This document contains no calculations or measurements, only machine-learned estimates of what each named method would give. Some random noise has been added.

The surrogate r²SCAN result for the work of separation after relaxation of Ag (001) bonded to Nb$_2$O$_5$ (111) with B at a coverage of 0.92 ML in between (remark: not checked against measurements) is 0.94 J m-2.
The surrogate r²SCAN functional places the segregation energy (final minus initial energy as the dopant leaves the semiconductor interior for the best interface site) for N occupying one Ge site at the interface between ZrSi$_2$ (C49) and Ge (110) (remark: an idealized interface) at -2.88 eV.
For a dopant-vacancy complex of composition Be4V in Si with an interstitial Pt atom attached (remark: all defects neutral), the surrogate HSE06 incremental interstitial binding energy is 2.93 eV.
Estimated segregation energy (dopant energy at the best interface site minus that inside the semiconductor) for the Ga_Si substitutional defect at the junction of ZrPt$_3$ (relaxed from COD 1522858) and Si (111) (remark: an idealized interface) (surrogate r²SCAN): -1.12 eV.
This section concerns the Al<sub>i</sub>–Ta<sub>i</sub> center in α-Ge, whose pairing energy (energy cost of separating the pair) for neutral defects in surrogate HSE06 is 1.5 eV.
Turning to a vacancy of Ge next to La on Ge's site in rutile GeO2 (P42/mnm), the surrogate HSE06 association energy (> 0 is attractive) for neutral defects amounts to 2.28 eV.
